Properties predicted by machine learning for possibly hypothetical materials:

ML-r2SCAN meta-GGA gives the (10$\bar{1}$0) surface plane of η-Fe$_{5}$Si$_{3}$ a surface energy per unit area of 2.13 J m-2.
ML-r2SCAN meta-GGA gives the (001) surface plane of TiYO$_{3}$F (C2/m) a surface energy per unit area of 0.67 J m-2.